Surrogate-model predictions

Within estimated HSE06, the Be_Zn-Cl_Te complex in cubic ZnTe is found to have a binding energy (attraction positive) for Be_Zn(0) + Cl_Te(-1) → Be_Zn–Cl_Te(-1) of 0.25 eV.
Within ML-estimated HSE06, a single In atom replacing Zn in the first coordination shell of the C-on-Se substitution in cubic ZnSe is found to have a binding energy (positive if they attract) (C_Se(-2) + In_Zn(+1) → C_Se–In_Zn(-1)) of 1.22 eV.
Within ML-predicted HSE06, P on the Ga site paired with interstitial O in β-Ga2O3 is found to have a binding energy (positive if they attract) (P_Ga(+2) + O_i(0) → P_Ga–O_i(+2)) of 0.29 eV.
The nearest-neighbour configuration of a single Re atom replacing Al and one K atom in an interstitial position in θ-Al2O3 was studied in estimated HSE06, where its binding energy, neutral complex from neutral partners equals 2.05 eV.